Datasheet — PbBrCl
ML-estimated elastic constant c12 ........ 22.1 gigapascals